Estimates for ideal, clean interfaces

- P63/mmc Zn(0001) on Pm-3m MgAg(110): surrogate r²SCAN+rVV10 work of separation 1.64 J m-2
- I4/m Zr5Te4(110) on Cmcm CaPtO3(011): surrogate r²SCAN+rVV10 (remark: this method failed a lab check: work of separation) work of separation 2.33 J m-2
- PtSn2 (111) (Fm-3m)/C (111) (Fd-3m): surrogate r²SCAN+rVV10 (remark: this method failed a lab check: work of separation) work of separation 2.6 J m-2
- WB (112) (I41/amd)/AgCl (100) (Fm-3m): surrogate r²SCAN+rVV10 (remark: this method failed a lab check: work of separation) work of separation 1.32 J m-2
- Sr2Nb2O7 (010) (Cmc21)/CaSnO3 (10-14) (R-3): surrogate r²SCAN+rVV10 work of separation 1.21 J m-2
- F-43m AgI(110) on Fd-3m Si(110): surrogate r²SCAN+rVV10 work of separation 1.03 J m-2
- Ca-terminated CaTiO3 (010)/Re (0001) interface: surrogate r²SCAN+rVV10 (remark: this method failed a lab check: a work of adhesion's change between two substrates) work of separation 1.19 J m-2
- TiRe (100) (Pm-3m)/SrCl2 (111) (Fm-3m): surrogate r²SCAN+rVV10 (remark: this method failed a lab check: work of separation) work of separation 0.6 J m-2
- TiO2-terminated BaTiO3 (001)/Cr (110) interface: surrogate r²SCAN+rVV10 (remark: this method failed a lab check: a work of adhesion's change between two substrates) work of separation 2.39 J m-2
- Fd-3m Ti2C(100) on I-42d CdGeAs2(101): surrogate r²SCAN+rVV10 (remark: this method failed a lab check: work of separation) work of separation 2.08 J m-2
- Pd (110) (Fm-3m)/Ta (100) (Im-3m): surrogate r²SCAN+rVV10 work of separation 5.23 J m-2
- Zn (0001) (P63/mmc)/Ag3PS4 (100) (Pmn21): surrogate r²SCAN+rVV10 (remark: this method failed a lab check: work of separation) work of separation 0.73 J m-2
- PtCoO2 (11-20) (R-3m)/ScAl3 (100) (Pm-3m): surrogate r²SCAN+rVV10 work of separation 3.52 J m-2
- Rb2Se3 (010) (Cmc21)/Sb2S3 (101) (Pnma): surrogate r²SCAN+rVV10 work of separation 0.37 J m-2
- CaZnF4 (001) (I41/a)/Ba3SiO5 (001) (I4/mcm): surrogate r²SCAN+rVV10 work of separation 0.95 J m-2
- Ag2F (10-10) (P-3m1)/CuBS2 (110) (I-42d): surrogate r²SCAN+rVV10 (remark: this method failed a lab check: work of separation) work of separation 0.78 J m-2
- I-42m Cu2CdSnTe4(101) on Pnma GeS(100): surrogate r²SCAN+rVV10 work of separation 0.3 J m-2
- CoSn2 (101) (I4/mcm)/NdCd (110) (Pm-3m): surrogate r²SCAN+rVV10 work of separation 1.9 J m-2
- HoTl (100) (Pm-3m)/BaCO3 (001) (Pnma): surrogate r²SCAN+rVV10 (remark: this method failed a lab check: work of separation) work of separation 1.34 J m-2
- Fm-3m Cs2PtCl6(111) on R3m InSe(0001): surrogate r²SCAN+rVV10 work of separation 0.19 J m-2
- Pm-3m TiTc(100) on F-43m GaAs(100): surrogate r²SCAN+rVV10 (remark: this method failed a lab check: work of separation) work of separation 3.35 J m-2
- NbTe4 (110) (P4/mcc)/Pd3B (001) (Pnma): surrogate r²SCAN+rVV10 work of separation 1.45 J m-2
- PtGe2 (010) (Pnnm)/Al (111) (Fm-3m): surrogate r²SCAN+rVV10 work of separation 1.93 J m-2
- Pm-3m YMg(110) on I-42d CuBS2(101): surrogate r²SCAN+rVV10 (remark: this method failed a lab check: work of separation) work of separation 2.28 J m-2
- Pnma CoB(001) on P42/mnm MoO2(001): surrogate r²SCAN+rVV10 work of separation 2.58 J m-2
- NbTe2 (20-1) (C2/m)/Bi2GeTe4 (0001) (R-3m): surrogate r²SCAN+rVV10 (remark: this method failed a lab check: work of separation) work of separation 0.27 J m-2
- NbO (110)/Pd (001) interface: surrogate r²SCAN+rVV10 (remark: this method has passed no lab check, and failed one on pairs that react) work of separation 3.64 J m-2
- R3m BaTiO3(11-20) on I-42d AgInS2(110): surrogate r²SCAN+rVV10 work of separation 1.09 J m-2
- CuAl2 (101) (I4/mcm)/ZnPdF6 (0001) (R-3): surrogate r²SCAN+rVV10 (remark: this method failed a lab check: work of separation) work of separation 5.18 J m-2
- Nb (110) (Im-3m)/LiGa (110) (Fd-3m): surrogate r²SCAN+rVV10 work of separation 2.59 J m-2
- Nb3Te (111) (Pm-3n)/TiRu (100) (Pm-3m): surrogate r²SCAN+rVV10 work of separation 4.64 J m-2
- Ta3AlC2 (0001) (P63/mmc)/CoB (001) (Pnma): surrogate r²SCAN+rVV10 work of separation 6.77 J m-2